Surrogate-model predictions for possibly hypothetical materials.

a-SrScTiOx (Sr:Sc:Ti = 45:28:27) / ML-r²SCAN+rVV10 (remark: a learned potential made the glass) / ρ: 4.11 g/cc
a-Mg-Si-O-N (cation ratio Mg:Si = 54:46, N/(N+O) = 0.21) / ML-r²SCAN+rVV10 (remark: a learned potential made the glass) / ρ: 2.87 g/cc
a-LaAlZrOx (La:Al:Zr = 69:26:5) / ML-r²SCAN+rVV10 (remark: a learned potential made the glass) / ρ: 5.61 g/cc
amorphous Si55Sr33B12 oxynitride with 14% N / ML-r²SCAN+rVV10 (remark: a learned potential made the glass) / ρ: 3.22 g/cc
a-Al–Sb–Se (25 at.% Al, 11 at.% Sb and 64 at.% Se) / ML-r²SCAN+rVV10 (remark: a learned potential made the glass) / ρ: 4.28 g/cc
a-SiLaGeOx (Si:La:Ge = 62:31:7) / ML-r²SCAN+rVV10 (remark: a learned potential made the glass) / ρ: 3.87 g/cc
a-SnBaZrOx (Sn:Ba:Zr = 67:19:14) / ML-r²SCAN+rVV10 (remark: a learned potential made the glass) / ρ: 6.03 g/cc
a-PZrOx (P:Zr = 69:31) / ML-r²SCAN+rVV10 (remark: a learned potential made the glass) / ρ: 3.25 g/cc
Fe–Nb–Co metallic glass (67 at.% Fe, 20 at.% Nb and 13 at.% Co) / ML-r2SCAN (remark: a learned potential made the glass) / ρ: 8.13 g/cc
a-Ga-Zn-In-O (cation ratio Ga:Zn:In = 44:32:24) / ML-r²SCAN+rVV10 (remark: a learned potential made the glass) / ρ: 5.76 g/cc
amorphous hafnium yttrium boron oxide (Y/(Hf+Y+B) = 0.12, B/(Hf+Y+B) = 0.05) / ML-r²SCAN+rVV10 (remark: a learned potential made the glass) / ρ: 8.77 g/cc
a-Y-Ga-O-N (cation ratio Y:Ga = 53:47, N/(N+O) = 0.41) / ML-r²SCAN+rVV10 (remark: a learned potential made the glass) / ρ: 5.21 g/cc
Ti–Zr metallic glass (61 at.% Ti and 39 at.% Zr) / ML-r2SCAN (remark: a learned potential made the glass) / ρ: 5.48 g/cc
a-BiBWZrOx (Bi:B:W:Zr = 45:25:20:10) / ML-r²SCAN+rVV10 (remark: a learned potential made the glass) / ρ: 6.72 g/cc
a-SiLiAlOx (Si:Li:Al = 55:31:14) / ML-r²SCAN+rVV10 (remark: a learned potential made the glass) / ρ: 2.37 g/cc
amorphous Ga15Se42Te43 / ML-r²SCAN+rVV10 (remark: a learned potential made the glass) / ρ: 5.14 g/cc
amorphous Hf43Fe29Ti28 oxide / ML-r²SCAN+rVV10 (remark: a learned potential made the glass) / ρ: 6.93 g/cc
amorphous W64B23Si13 oxide / ML-r²SCAN+rVV10 (remark: a learned potential made the glass) / ρ: 4.53 g/cc
amorphous Zn60Ga32W8 oxide / ML-r²SCAN+rVV10 (remark: a learned potential made the glass) / ρ: 5.65 g/cc
a-Hf-O-N (N/(N+O) = 0.18) / ML-r²SCAN+rVV10 (remark: a learned potential made the glass) / ρ: 9.80 g/cc
amorphous silicon lanthanum boron tungsten oxide (La/(Si+La+B+W) = 0.09, B/(Si+La+B+W) = 0.06, W/(Si+La+B+W) = 0.04) / ML-r²SCAN+rVV10 (remark: a learned potential made the glass) / ρ: 2.78 g/cc
a-Ge–Si–Se (5 at.% Ge, 19 at.% Si and 76 at.% Se) / ML-r²SCAN+rVV10 (remark: a learned potential made the glass) / ρ: 3.68 g/cc
amorphous P42Se58 / ML-r²SCAN+rVV10 (remark: a learned potential made the glass) / ρ: 3.66 g/cc
a-AlSiLaOx (Al:Si:La = 47:45:8) / ML-r²SCAN+rVV10 (remark: a learned potential made the glass) / ρ: 3.00 g/cc